Estimates, from a fitted model

ML-estimated fundamental band gap [eV]:
CsInO<sub>6</sub>Sn<sub>2</sub> 3.3
Ca3Cu2Ni2F14 4.5
Ge<sub>0.51</sub>Sn<sub>0.49</sub>O<sub>2</sub> 4.0
K0.3Cs0.7I 5.8
Ag<sub>2</sub>NaSb 0.60
SnHg4Ge2Se9 1.4
O<sub>4</sub>Tl<sub>2</sub>Zn 2.0
Ba<sub>2</sub>O<sub>2</sub>S<sub>3</sub>Sb<sub>2</sub> 2.4
GdYCr2O6 3.0
LaCrBi2O6 1.7
As<sub>2</sub>Cs<sub>2</sub>InNa (Ibam, orthorhombic) 1.0
BiSCl<sub>0.7</sub>I<sub>0.3</sub> (Pnma, orthorhombic) 1.7
Cs<sub>3</sub>Sb<sub>1.16</sub>Bi<sub>0.84</sub>Cl<sub>9</sub> 2.8
ZnCr1.92Ga0.08Se4 1.3
Al<sub>4</sub>SnTe<sub>7</sub> 1.8
CsI<sub>3</sub>Te 1.4